Surrogate-model predictions

Within ML-estimated r2SCAN+rVV10, Pm-3n Nb3Sn(110) on Fd-3m MgIn2S4(100) (remark: this method failed a lab check: work of separation) is found to have a work of separation per unit area of 3.15 J/m². Within ML-estimated r2SCAN+rVV10, orthorhombic CaAg(001) on an orthorhombic NiSi(001) substrate is found to have a work of separation per unit area of 2.19 J/m². Within ML-estimated r2SCAN+rVV10, P-3m1 PdTe2(0001) on R-3m NaN3(01-12) (remark: this method failed a lab check: work of separation) is found to have a work of separation per unit area of 0.27 J/m². P63/mmc Tc(0001) on P63/mmc GaS(0001) was studied in ML-estimated r2SCAN+rVV10 (remark: this method failed a lab check: work of separation), where its work of separation per unit area equals 1.13 J/m².